Estimates, from a fitted model

Columns: ML-estimated lattice constant a [Å]; ML-estimated maximum zone-centre phonon frequency [cm⁻¹]; ML-estimated Debye temperature Θ_D [K]; ML-estimated bulk modulus B [GPa]; ML-estimated temperature of fusion [K]
rhombohedral Ni0.96Zn0.04F2 (R-3m, no. 166) is 4.466, 520, 463, 114, 1535
tetragonal MgZnH4O4 (I41/acd, no. 142) is 8.37, 3600, 471, 47.5, 889
tetragonal YbRh1.91Ni0.09Si2 (I4/mmm, no. 139) is 4.079, 430, 337, 175, 1955
hexagonal YbBPd0.5Pt1.5 (P6222, no. 180) is 6.64, 580, 219, 166, 1633
F-43m Pd2IBr is 5.996, 230, 143, 37.5, 800
P63/mmc TbV2Ge is 4.077, 280, 318, 107, 1868
P4/mmm Zn0.58Ni0.374Rh0.066Pt0.98 is 3.318, 240, 284, 207, 1413
rhombohedral Nb11.74Fe1.26 (R-3m, no. 166) is 7.62, 250, 304, 187, 2076
cubic MnSn (Fm-3m, no. 225) is 5.673, 210, 291, 61, 1141
cubic V0.89Al0.11 (Im-3m, no. 229) is 6.258, 350, 431, 159, 1815
cubic LiPdF3 (Pm-3m, no. 221) is 4.409, 510, 349, 70, 1010
hexagonal LaO2Au3 (P6/mmm, no. 191) is 4.746, 460, 168, 85, 1421
rhombohedral CoSn(BiO3)2 (R-3, no. 148) is 6.129, 660, 314, 106, 1401
tetragonal SrZnTeF (P4/nmm, no. 129) is 4.266, 280, 223, 49.2, 1308
cubic BiSe4P12 (Im-3, no. 204) is 9.87, 530, 233, 26.0, 793
cubic Zn0.75Mn0.25Cr2Se4 (Fd-3m, no. 227) is 10.63, 310, 270, 76, 1475
hexagonal Ca2B2AsH3F18 (P63/mmc, no. 194) is 8.44, 1800, 264, 20.2, 453
trigonal K2Al (P-31m, no. 162) is 7.51, 240, 150, 8.1, 534
tetragonal Sr5Si0.71As0.29B2 (I4/mcm, no. 140) is 9.89, 410, 227, 33.1, 1297
cubic SrDyNb2O7 (Fd-3m, no. 227) is 8.86, 880, 445, 136, 1926
Fd-3m Sc0.71Ta0.29Co2 is 6.73, 330, 377, 166, 1651
trigonal RbZn2CdB2O6Cl (P-31c, no. 163) is 5.881, 1300, 298, 54, 1278
cubic Ba3Y2Br2O5 (I213, no. 199) is 4.781, 570, 278, 64, 1850
cubic Cs2LiSbBr6 (Fm-3m, no. 225) is 10.39, 220, 135, 15.1, 806